Surrogate-model predictions for materials that may not exist.

Calculations on orthorhombic NiZrY [Pnma] with ML-DFT (r2SCAN) yield a sound velocity v_T (shear mode) of 2.27 km/s.
Calculations on HgSb2O6 [P-31m] with ML-DFT (r2SCAN) yield a predicted smallest direct gap including spin–orbit coupling (SOC) of 1.44 eV.